ML estimates for possibly hypothetical materials.

With ML-r²SCAN+rVV10, we obtain for Ti2PdGe3 in P-4m2, tetragonal a Young's modulus of 161 GPa.
With ML-DFT-r2SCAN, we obtain for La2ZrRh3Zn4 in P-4m2, tetragonal a resistivity times mean free path along worst axis of 31.9 ×10⁻¹⁶ Ω m².